Surrogate-model predictions

ML-estimated r²SCAN+rVV10 gives Ga (001)/PbSe (100) (remark: this method failed a lab check: work of separation) a work of separation of 0.65 J/m². ML-estimated r²SCAN+rVV10 gives NbGa₃ (001)/MgTe (112̄0) (remark: this method failed a lab check: work of separation) a work of separation of 0.98 J/m². ML-estimated r²SCAN+rVV10 predicts that CoPt (100)/Ta₂Si (211) has a work of separation of 4.67 J/m². ML-estimated r²SCAN+rVV10 predicts that MoC (101̄1)/NbSe₂ (0001) has a work of separation of 1.73 J/m². ML-estimated r²SCAN+rVV10 gives Pd₃S (001)/TmTl (100) a work of separation of 3.98 J/m². ML-estimated r²SCAN+rVV10 predicts that Ni₃N (0001)/AlB2-type YSi₂ (112̄0) has a work of separation of 3.74 J/m². ML-estimated r²SCAN+rVV10 predicts that Ga (001)/Li (111) has a work of separation of 2.13 J/m². ML-estimated r²SCAN+rVV10 predicts that Ir (110)/BaO (100) (remark: this method failed a lab check: work of separation) has a work of separation of 1.86 J/m². ML-estimated r²SCAN+rVV10 predicts that bcc W (110)/SrSn (111) has a work of separation of 2.44 J/m². ML-estimated r²SCAN+rVV10 predicts that Immm V3B4(001) on I4/mmm Sr4As2O(001) (remark: this method failed a lab check: work of separation) has a work of separation of 1.33 J/m². ML-estimated r²SCAN+rVV10 predicts that Fm-3m ScB12(100) on Cmc21 Bi2GeO5(100) (remark: this method failed a lab check: work of separation) has a work of separation of 2.45 J/m². ML-estimated r²SCAN+rVV10 gives SrZn₂P₂ (0001)/BeS (111)A a work of separation of 0.6 J/m². ML-estimated r²SCAN+rVV10 gives BaAgSb (112̄0)/RbSmS₂ (101̄4) a work of separation of 0.7 J/m². ML-estimated r²SCAN+rVV10 gives W (110) on a LaInO₃ (100) substrate (remark: this method failed a lab check: a work of adhesion's change between two substrates) a work of separation of 2.72 J/m². ML-estimated r²SCAN+rVV10 predicts that YbPd (110)/Ta (110) has a work of separation of 3.39 J/m². ML-estimated r²SCAN+rVV10 predicts that Cmcm BaCu4S3(010) on I41/a CaWO4(001) has a work of separation of 0.48 J/m². ML-estimated r²SCAN+rVV10 gives Pt₆Si₅ (001)/Bi (011̄2) a work of separation of 1.6 J/m². ML-estimated r²SCAN+rVV10 gives LiPd (0001)/Ti₃AlN (110) a work of separation of 4.08 J/m². ML-estimated r²SCAN+rVV10 predicts that ZrB₂ (0001)/ε-GaSe (0001) (remark: this method failed a lab check: work of separation) has a work of separation of 1.67 J/m². ML-estimated r²SCAN+rVV10 predicts that Pd (111) on a WB (110) substrate (remark: this method has passed no lab check, and failed one on pairs that react) has a work of separation of 3.98 J/m². ML-estimated r²SCAN+rVV10 gives La(001) on W-ended WC(0001) (tungsten carbide structure) (remark: this method has passed no lab check, and failed one on pairs that react) a work of separation of 2.72 J/m². ML-estimated r²SCAN+rVV10 gives Pd (100)/AgAlTe₂ (110) (remark: this method failed a lab check: work of separation) a work of separation of 2.2 J/m². ML-estimated r²SCAN+rVV10 predicts that HgIn (112̄0)/PdHg (101) has a work of separation of 1.62 J/m². ML-estimated r²SCAN+rVV10 predicts that hexagonal Co (0001)/hexagonal CdS (0001)A (remark: this method failed a lab check: work of separation) has a work of separation of 1.73 J/m².